compound, method, valence band offset E_v(CaSc2O4) − E_v(CuGaS2) [eV]
"orthorhombic CaSc2O4(100)/tetragonal CuGaS2(110) stack, lattice match 2", ML-r²SCAN+rVV10 with HSE06 band edges, -1.4